ML-r2SCAN+rVV10 gives Yb2ZnSe4(02-21) (P3) a workfunction of 5.68 eV.

ML-r2SCAN+rVV10 gives CuSbSe2 (Pnma) (temperature: 300) a Tr(κL)/3 of the isotopically pure material at 300 K (BTE, r2SCAN functional) of 1.92 W m-1 K-1.

ML-DFT-r2SCAN gives ThHg3 (P6_3/mmc) a ΔEf of -0.34 eV/atom.

an ML model of the study of adsorption in HSE06 (starting from r2SCAN's structures) predicts that Ca2RhZn6(10-14) (R-3m) has a CO adsorption energy (HSE06) of -1.62 eV.

ML-r2SCAN+rVV10 gives amorphous Si0.57Ba0.26Al0.17Ox (remark: a learned potential made the glass) an elastic modulus (E) of 59 GPa.

ML-DFT-r2SCAN gives Cs2WSe2S2 (Pnma) a modulus of rigidity (G) of 5.9 GPa.

ML-r2SCAN+rVV10 predicts that Mg13Cu2Hg3GeSe19 (Pmn2_1) has a modulus of rigidity (G) of 16.5 GPa.

ML-r2SCAN with HSE06 band edges predicts that the point defect Al_Ti in pyrochlore Tm2Ti2O7 (growth conditions most conducive to defect formation) (remark: further charges may be stable) has a defect formation energy at mid-gap of 0.00 eV.

ML-r2SCAN+rVV10 predicts that Nb(110) deposited on thortveitite-structured Sc2Si2O7(110) (remark: this method failed a lab check) has an ideal work of separation (W_sep) of 1.53 J/m².

ML-HSE06 + SOC gives the In0.0625Al0.6875Ga0.25N–Ga0.0625Al0.9375N heterointerface on Al0.3125Ga0.6875N(10−10) (remark: this method failed a lab check) a valence band offset (first layer relative to the second layer) of 0.28 eV.

ML-r2SCAN+rVV10 predicts that the Te–Cs exchange defect in Cs5Te7 (C2/m) (charge: 0) has an energy cost of swapping two nearby atoms of 1.94 eV.

ML-DFT-r2SCAN predicts that Ca2Pr4Ni6H3 (P6_3/mmc) (remark: 4f levels left out) has a predicted band gap of 0.00 eV.

ML-r2SCAN+rVV10 predicts that amorphous Ag80Zn15Sn5 oxide (remark: a learned potential made the glass) has an energy of formation from the elements of -0.68 eV/atom.

ML-DD-RSH-CAM gives Se on Hg's site in HgBe2Se3 (R3m) (remark: further charges may be stable) a (0/1+) donor level above the valence band of 0.46 eV.

ML-DFT-r2SCAN gives BaCuOSe (Cmme) a predicted band gap of 0.00 eV.

ML-DFT-HSE06 predicts that Ca2La2O5 (P-3) has an ε∞ of 3.77.